Approximate values from a learned model for materials that may not exist:

Compound; Functional; Remark; Result
melt-quenched amorphous Si21.2Al16O55.9N6.9; ML-r2SCAN; a learned potential made the glass; estimated Eg (with band tails) 3.9 eV
amorphous Sb12Se67Te21; ML-HSE06; a learned potential made the glass; estimated bandgap energy with band tails omitted 1.4 eV
amorphous 69.6SiO2–19.9MgO–10.5Y2O3 (mol%); ML-HSE06; a learned potential made the glass; estimated Eg (with band tails) 5.7 eV
amorphous Si78Al22 oxynitride with 38% N; ML-HSE06; a learned potential made the glass; estimated Eg (with band tails) 4.7 eV
melt-quenched amorphous Ta13.1Ti11.2Si6.9O68.8; ML-HSE06; a learned potential made the glass; estimated Eg (with band tails) 4.4 eV
melt-quenched amorphous Sc13.9Si13.9Y11.9O47.6N12.7; ML-HSE06; a learned potential made the glass; estimated Eg (with band tails) 4.3 eV
melt-quenched amorphous germanium-silicon-sulfur (48 at.% Ge, 10 at.% Si and 42 at.% S); ML-HSE06; a learned potential made the glass; estimated bandgap energy with band tails omitted 1.9 eV
melt-quenched amorphous La23.5Te10.4Ti3.4O62.8; ML-r2SCAN; a learned potential made the glass; estimated Eg (with band tails) 3.1 eV
melt-quenched amorphous Al37.6Ti2O60.4; ML-HSE06; a learned potential made the glass; estimated Eg (with band tails) 4.6 eV
melt-quenched amorphous Y21.2Si16.7Ti2.9O35.5N23.7; ML-HSE06; a learned potential made the glass; estimated Eg (with band tails) 3.6 eV
amorphous Se61Y32Ti7 oxynitride with 32% N; ML-r2SCAN; a learned potential made the glass; estimated Eg (with band tails) 2.2 eV
melt-quenched amorphous silicon-arsenic-sulfur (25 at.% Si, 31 at.% As and 44 at.% S); ML-HSE06; a learned potential made the glass; estimated bandgap energy with band tails omitted 2.7 eV